Estimates, from a fitted model

For Ca2EuSb2 (space group P-3m1, #164): ML-estimated electron affinity ≈ 2.2 eV